Formula	Symmetry	System	Functional	Remark	Result
rhombohedral Cs₄SnCl₆	R-3c	-	ML-r²SCAN+rVV10	without LO-TO splitting	top zone-centre optical mode 196 cm⁻¹
Y2Au4ZnSi3	P-4m2	-	ML-r2SCAN	-	compression modulus 123 GPa
GaN/Mg0.3125Cd0.125Zn0.5625O on ZnO(0001)	-	-	ML-HSE06+SOC	this method failed a lab check	valence band offset E_v(GaN) − E_v(Mg₀.₃₁₂₅Cd₀.₁₂₅Zn₀.₅₆₂₅O) 0.23 eV
monoclinic CuGa₂RhS₅	P2₁/m	point defect Ga(S)	ML-HSE06	further charges may be stable	(0/1−) acceptor level above the valence band 1.14 eV
rhombohedral K₂BiTaO₆	R-3	-	ML-r2SCAN	-	rigidity modulus 66 GPa
monoclinic AlInGa₂As₃P	C2/c	point defect Ni(As)	ML-HSE06	further charges may be stable	(0/1−) acceptor level above the valence band 0.38 eV
R-3m AgScO2(01-12) on P-6m2 GaSe(0001)	-	-	ML-r²SCAN+rVV10	this method failed a lab check	ideal work of separation 0.38 J m⁻²
orthorhombic KTa₃Pb₅O₁₂F₂	Cmcm	-	ML-r2SCAN	-	CBM effective mass 0.50 m_e
tetragonal potassium pertechnetate	I4₁/a	point defect Mn(Tc)	ML-DD-RSH-CAM	further charges may be stable	(0/1−) acceptor level above the valence band 4.18 eV
cubic AcDy₃Al₃Si₁₃Ir₄	P-43m	-	ML-r2SCAN	-	formation enthalpy -0.65 eV atom⁻¹
monoclinic GaGeO₃	C2/c	-	ML-r²SCAN+rVV10, without spin-orbit coupling, over all directions	-	CBM effective mass 0.74 m_e
largely disordered PbNb on amorphous ZrO2 with 4.5 O/nm² between them	-	-	ML-r2SCAN	a learned potential made the glass	work per unit area to separate the interface without relaxation 2.50 J m⁻²
monolayer SnO on TaN(110)	-	-	ML-r²SCAN+rVV10	-	energy per unit area to separate the interface into unrelaxed slabs 1.92 J m⁻²
hexagonal HfTiAl₃SiB₄	P6/mmm	(10-12) surface plane	ML-r2SCAN	-	work function 4.18 eV
monoclinic C₁₃H₁₇NO	P2₁	(011) surface plane	ML-r2SCAN	-	E_surf 0.05 J m⁻²
Li2La2Ti3O10	I4/mmm	-	ML-r²SCAN+U	-	predicted electronic band gap 2.60 eV
monoclinic Ag₂BaSiO₄	Pc	point defect V(Si)×, Si-rich	ML-r2SCAN	-	formation energy E_f 11.48 eV
monoclinic Al₄C₂OS	Pc	-	ML-HSE06	-	predicted electronic band gap 3.29 eV
tetragonal SrNi₄In₈	I4/mmm	Ni–In antisite pair, charge: 0	ML-r2SCAN	-	swap energy ΔE_swap for two nearby atoms 1.40 eV
Ta24Si3P2N4	P-3	-	ML-r2SCAN	-	predicted electronic band gap 0.00 eV
tetragonal CaZrV₂O₈	I-4m2	point defect Li(Ca)	ML-r²SCAN with HSE06 band edges	further charges may be stable	(0/1−) acceptor level above the valence band 0.82 eV
orthorhombic Mo₅Sn	Cmmm	Mo vacancy migration, path: the easiest	ML-r²SCAN on a learned potential's paths	-	diffusion barrier 1.58 eV
orthorhombic La₄AuGa₃	Pmm2	-	ML-r2SCAN	-	intraband plasma frequency 2.31 eV
monoclinic Mg₄TiInFeN₆	P2/c	-	ML-r²SCANh	-	low-frequency dielectric constant 41.4
Fe₆₄P₂₁Co₉Si₆ glass	-	-	ML-r2SCAN	a learned potential made the glass	formation energy per atom -0.15 eV atom⁻¹
monoclinic Na₃Si	C2/m	-	ML-r2SCAN	without LO-TO splitting	top zone-centre optical mode 388 cm⁻¹
CdBAsSe	R3m	Te on As's site, in the growth that favours it most	ML-r²SCAN+rVV10 with HSE06 band edges	further charges may be stable	midgap formation energy 1.17 eV
tetragonal BaLa₂PdO₅	P4/mbm	point defect N(O)	ML-DD-RSH-CAM	further charges may be stable	(0/1−) acceptor level above the valence band 2.48 eV
monoclinic SrAgScSe₃	C2/m	-	ML-r²SCANh	-	low-frequency dielectric constant 19.4
crystalline W₃ZrN₄/amorphous HfO₂ interface	-	-	ML-r2SCAN	a learned potential made the glass; this method failed a lab check	effective work function 4.43 eV
CuAg3	Pm-3m	-	ML-r2SCAN	-	bulk resistivity at room temperature 2.54 uOhm cm
amorphous 56.2Al₂O₃–29.7TiO₂–7.8HfO₂–6.2GeO₂ (mol%)	-	-	ML-r2SCAN	a learned potential made the glass	low-frequency dielectric constant 11.9